Sc17SnB36 in #191
functional: ML-DFT-r2SCAN
bulk modulus B0: 196 GPa

HfCoRh2 in #123
functional: ML-DFT-r2SCAN
bulk modulus B0: 207 GPa

CdAlON in #26
functional: ML-r2SCAN+rVV10
bulk modulus B0: 155 GPa

Ni3Pt6InSn2Sb6 in #63
functional: ML-DFT-r2SCAN
bulk modulus B0: 133 GPa

In3NbS8 in #166
functional: ML-r2SCAN+rVV10
bulk modulus B0: 39 GPa

Mg2TaSn3Pt5 in #99
functional: ML-DFT-r2SCAN
bulk modulus B0: 131 GPa

IrV2O7 in #65
functional: ML-DFT-r2SCAN
bulk modulus B0: 170 GPa

ordered Mg0.25Zn0.5625Hg0.1875Te0.25S0.75 in #2
functional: ML-r2SCAN+D4
bulk modulus B0: 58 GPa